compound & space group & case & functional & remark & result \\
\hline
V$_{4}$Ni$_{2}$PdS$_{9}$ & I-4m2 & (100) face & ML-DFT (r2SCAN) & - & workfunction 5.3 eV \\
BaGaBi2 & I4/mmm & (103) surface & ML-r2SCAN+rVV10 & - & workfunction 3.5 eV \\
C$_{19}$H$_{15}$O$_{2}$P & P-1 & - & ML-PBEsol+U & - & ε$_{∞}$ 3.0 \\
Nb$_{5}$S$_{6}$O$_{4}$ & C2/c & - & ML-DFT (r2SCAN) & - & formation energy from the elements -1.8 eV per atom \\
YBiS$_{3}$ & C2/m & - & ML-r2SCAN+D4 & - & isotopically pure average lattice thermal conductivity at room temperature (r2SCAN, BTE) 2.4 W m-1 K-1 \\
Cs$_{4}$K$_{2}$Sb$_{2}$PbF$_{14}$ & Fm-3m & - & ML-DFT (r2SCAN) & - & effective mass (holes) 4 m₀ \\
Zn$_{3}$BeO$_{4}$ & I-42m & N substitutional on O (NO) & an ML model of the study of a defect (r2SCAN, against HSE06's band edges) & further charges may be stable & defect formation energy at mid-gap under the most favorable growth conditions 2.6 eV \\
KBiBeF$_{6}$ & P2$_{1}$/m & - & ML-DFT (r2SCAN) & - & formation energy from the elements -3.1 eV per atom \\
TiPtB & P-62m & - & ML-DFT (r2SCAN) & - & plasma frequency 3.4 eV \\
Sr(111)/SiO$_{2}$(100) (rutile structure) & - & - & ML-r2SCAN+rVV10 with HSE06 band edges & - & electron Schottky barrier 1.5 eV \\
FeSbAs2O9 & Cm & - & ML-DD-r2SCANH with spin-orbit coupling & - & estimated energy band gap 5.2 eV \\
triclinic lead manganese hydride Pb2MnH8 & No. 2 & - & ML-hybrid DFT (HSE06) & - & estimated energy band gap 2.0 eV \\